Values estimated by a neural network for known or invented materials (not calculations)

ML-r2SCAN + SOC run on trigonal Ca3Al3TaSn2O14 (space group P321, no. 150) finished: VB spin splitting = 12.1 meV
ML-r2SCAN meta-GGA run on rhombohedral MgV2N (magnesium vanadium nitride) (space group R-3m, no. 166) finished: second-order elastic constant C13 = 54 GPa
ML-r2SCAN+rVV10 shifted to the HSE06 gap run on P10H12Re2O4 (space group Pc) finished: estimated optical absorption onset relative to E_g = 0.14 eV
ML-r2SCAN and HSE06 run on orthorhombic Cu2ZnF6 (copper zinc fluoride) (space group Pnnm, no. 58) finished: maximum polar-mode LO frequency ω_LO = 572 cm⁻¹
ML-r2SCAN meta-GGA run on cubic Hf6Zr3Ge3C2N (space group Pm-3m, no. 221) finished: interband ε_2 at 0.75 eV = 36
ML-r2SCAN+rVV10 with HSE06 band edges run on Fd-3m YNi2(111) on Pmc21 ScAlN2(110) [wurtzite (10-10)] (remark: this method failed a lab check) finished: p-type SBH = 2.6 eV
ML-r2SCAN meta-GGA run on monoclinic Hf4BCS2 (space group P2/m, no. 10) finished: optical dielectric constant (imaginary part, 633 nm) = 10
ML-r2SCAN meta-GGA run on trigonal Mg5Ta4O15 (magnesium tantalum oxide) (space group P-3c1, no. 165) finished: electron mass m* in the basal (ab) plane = 1.9 m_0
ML-r2SCAN meta-GGA run on monoclinic SrTeO4 (space group P2/c, no. 13) finished: density of states effective mass of holes = 5 m_0
ML-r2SCAN+rVV10 shifted to the HSE06 gap run on C9H16Cl2NO8Pr (space group P-1) finished: index of refraction n for 589 nm light = 1.7
ML-r2SCAN+rVV10 and r2SCAN run on rhombohedral Sb2TeSeS (space group R3m, no. 160) finished: second-order elastic constant C12 = 25 GPa
ML-HSE06+D3 run on monoclinic GeS (space group Pm, no. 6) finished: net magnetization = 0.00 μB per atom
ML-r2SCAN meta-GGA run on triclinic YTeF (space group P-1, no. 2) finished: shear wave velocity = 2.2 km/s
ML-r2SCAN meta-GGA run on monoclinic ScP3O9 (space group Cc, no. 9), absolute temperature 300 K finished: phonon frequency below which 90% of the heat is carried = 306 cm⁻¹
ML-r2SCAN meta-GGA run on orthorhombic Ta-Zn-Al compound TaZnAl (space group Imma, no. 74) finished: R(650 nm) = 53 %
ML-r2SCAN meta-GGA run on hexagonal Nd2Rh12As7 (neodymium rhodium arsenide) (space group P-6, no. 174) finished: Fermi velocity v_F (rms) = 1.9 ×10⁵ m/s